Estimated by a model fitted to DFT

We ran ML-predicted HSE on a silicon-on-carbon antisite defect next to an indium-for-silicon substitution (Si_C–In_Si) in 4H-SiC and found that its binding energy (positive if they attract) (In_Si(0) + Si_C(0) → In_Si–Si_C(0)) is 0.69 eV.
We ran surrogate HSE on interstitial manganese next to magnesium on a lattice site (Mn_i–Mg_Si) in Si and found that its binding energy (positive if they attract) (Fermi level at the valence band's top) is 1.66 eV.
When Be on Hf's site next to interstitial Ni in monoclinic HfO2 (P21/c) is calculated with ML-HSE, the binding energy (positive if they attract) (Be_Hf(-1) + Ni_i(+2) → Be_Hf–Ni_i(+1)) is 2.95 eV.
We ran ML-predicted HSE on a tungsten-for-aluminum substitution next to an indium-for-aluminum substitution (W_Al–In_Al) in Al1 N1 and found that its binding energy (positive if they attract) (Fermi level at the conduction band's bottom) is 0.19 eV.
We ran ML-estimated HSE on Cu on Ga's site next to Na on Ga's site in wurtzite GaN (P63mc) and found that its binding energy (positive if they attract) (between neutral defects) is 0.93 eV.
When interstitial chromium next to an aluminum-site vacancy (Cr_i–V_Al) in alpha-Al2O3 is calculated with estimated HSE, the binding energy (positive if they attract) (v_Al(0) + Cr_i(+3) → v_Al–Cr_i(+3)) is 3.16 eV.
We ran ML-HSE on interstitial potassium next to a zinc-for-gallium substitution (K_i–Zn_Ga) in beta-Ga2O3 (C2/m) and found that its binding energy (positive if they attract) (Zn_Ga(0) + K_i(+1) → Zn_Ga–K_i(+1)) is 0.33 eV.
When a selenium-for-oxygen substitution next to an aluminum-for-indium substitution (Se_O–Al_In) in bixbyite In2O3 (Ia-3) is calculated with ML-predicted HSE, the binding energy (positive if they attract) (Fermi level at the host's own trapped hole's level) is 0.86 eV.